Approximate values from a learned model for real and hypothetical materials (not simulated directly).

Compound; Space group; Case; Functional; Remark; Result
In0.3125Ga0.6875As0.5625Sb0.4375/Al0.625Ga0.375As0.5Sb0.5 on In0.125Ga0.875As(001); -; -; ML-HSE06+SOC; this method failed a lab check; conduction band discontinuity ΔE_c (positive if higher in Al0.625Ga0.375As0.5Sb0.5) 0.39 eV
barium lutetium niobium sulfide (Ba2LuNbS6); C2/m; V_{S} migration, ion charge: -2, path: the easiest; ML-r²SCAN on a learned potential's paths; -; diffusion barrier 0.67 eV
monolayer BiOCl on TiC(100); -; -; ML-r²SCAN+rVV10; -; rigid work of separation 0.33 J m-2
NaEuPS4; P2_1/m; -; ML-HSE06; -; estimated band-gap energy 2.13 eV